Surrogate-model predictions

Pmmn Cu3Sn(021) on R-3m Sb(0001) by surrogate r2SCAN+rVV10 => work of separation 0.82 J/m²
PtSi(101)/SrZn2P2(0001) junction by surrogate r2SCAN+rVV10 (remark: this method failed a lab check: work of separation) => work of separation 1.44 J/m²
RuAl(110) on In2O3(11−20) (corundum structure) by surrogate r2SCAN+rVV10 (remark: this method failed a lab check: a work of adhesion's change between two substrates) => work of separation 2.51 J/m²
hexagonal NbN(10-12)/Ba3In2O6(001) junction by surrogate r2SCAN+rVV10 (remark: this method failed a lab check: work of separation) => work of separation 2.36 J/m²
hexagonal NbN(10-12)/BaSnO3(100) junction by surrogate r2SCAN+rVV10 (remark: this method failed a lab check: work of separation) => work of separation 3.39 J/m²
Nb5Ge3(211)/InBi(001) junction by surrogate r2SCAN+rVV10 => work of separation 1.96 J/m²
ThRh3(111)/Sr2Nb5O9(001) junction by surrogate r2SCAN+rVV10 => work of separation 1.88 J/m²
Pm-3m HfRu(100) on Pa-3 CuS2(110) by surrogate r2SCAN+rVV10 => work of separation 5.12 J/m²
Fe3Si(110)/BiFeO3(11-20) junction by surrogate r2SCAN+rVV10 (remark: this method failed a lab check: work of separation) => work of separation 2.09 J/m²
Immm Na2PtO2(011) on R-3m KErS2(10-14) by surrogate r2SCAN+rVV10 => work of separation 0.62 J/m²
I4/m Zr5Te4(100) on Fm-3m PtIn2(110) by surrogate r2SCAN+rVV10 => work of separation 0.92 J/m²
HfGe2(010)/SnS2(0001) junction by surrogate r2SCAN+rVV10 (remark: this method failed a lab check: work of separation) => work of separation 1.68 J/m²
β-Co(111)/InN(0001)A junction by surrogate r2SCAN+rVV10 (remark: this method failed a lab check: work of separation) => work of separation 2.91 J/m²
IrGe(001)/Bi2Se3(0001) junction by surrogate r2SCAN+rVV10 (remark: this method failed a lab check: work of separation) => work of separation 0.63 J/m²
InTe(100)/ZrN(100) junction by surrogate r2SCAN+rVV10 => work of separation 1.18 J/m²
Cu(111) on HfO2(210) (polar orthorhombic hafnia structure) by surrogate r2SCAN+rVV10 (remark: this method failed a lab check: a work of adhesion's change between two substrates) => work of separation 1.17 J/m²